Estimates, from a fitted model

# ML-estimated room-temperature thermal conductivity [W/(m K)]; ML-estimated bulk modulus [GPa]
Cs3Bi2I6Br3 | 0.20 12
Gd2H2C | 5.5 75
CuF4Mn | 3.1 80
CoRhF5 | 2.9 54
P4Sn3 | 5.1 47
Zr2Tl8Ir3Se14 | 0.57 42
MgO0.95S0.05 | 21 160
SnGeTe3 | 1.2 28
AlSe (aluminium monoselenide) | 14 30
S6Ni6As17 | 9 79
Ca2.9Al2Fe0.1Si3H0.28O12 | 5.8 160
Na2In3AgSe6 | 0.72 34
ZrSnO3 | 6.2 27
TlMg0.98Zn0.02F3 | 1.9 68
Cu0.55Ag0.388Cs0.012InTe2 | 1.5 38
Ag3NbS3.95Se0.05 | 0.9 26